Rough figures, taken from calculations and perturbed at random

Y in place of one Hf atom beside a N_O substitution in HfO2 (Pca21) was studied in approximate HSE06 (remark: N_O–Y_Hf(+4) has rearranged away from the named sites; N_O–Y_Hf(+4) may not be converged; the host may rearrange around N_O(+7); N_O(+7) may not be converged; the host may rearrange around Y_Hf(+1)), where its Fermi-level-dependent binding energy at the host's own trapped hole's level equals 0.61 eV.